Surrogate-model predictions for possibly hypothetical materials (not first-principles results).

Hf2Ga3/c-BN(110) interface / ML-r²SCAN / interface energy: 3.12 J/m²
ErS/diamond(001) interface / ML-r²SCAN / interface energy: 3.84 J/m²
BaGe/GaN(0001) interface / ML-r²SCAN / interface energy: 1.36 J/m²
W5Si3/ZnO(0001) interface / ML-r²SCAN / interface energy: 0.57 J/m²
NbGe2/InAlP2(001) interface / ML-r²SCAN / interface energy: 1.04 J/m²
LaZn on ZnTe(001) / ML-r²SCAN / interface energy: -1.33 J/m²
VPt2/InAlP2(110) interface / ML-r²SCAN / interface energy: 0.52 J/m²
LaGe/AlN(000-1) interface / ML-r²SCAN / interface energy: 1.70 J/m²
Pt2Ga3/AlGaN2(000-1) interface / ML-r²SCAN / interface energy: 1.79 J/m²
PdSn4/SiGe(110) interface / ML-r²SCAN / interface energy: 0.65 J/m²
TaMoN on GaN(000-1) / ML-r²SCAN / interface energy: -0.28 J/m²
HfGa3/Si(111) interface, with interfacial Al / ML-r²SCAN / interface energy: 0.92 J/m²
HfNi2Ga/β-Ga2O3(001) interface / ML-r²SCAN / interface energy: 0.02 J/m²
MoNi3/GaSb(110) interface / ML-r²SCAN / interface energy: 0.67 J/m²
Pt2Si/GaN(10-10) interface / ML-r²SCAN / interface energy: 1.25 J/m²
YZn3/F-terminated diamond(001) interface / ML-r²SCAN / interface energy: -2.67 J/m²